AgSc7Y15 [R32] was studied in ML-r²SCAN, where its formation energy equals 0.04 eV/atom.